Output of a DFT surrogate for materials that may not exist (not first-principles results):

With ML-r2SCAN+rVV10, we obtain for C14H14BrN in P-1 an effective mass of holes of 8 m0.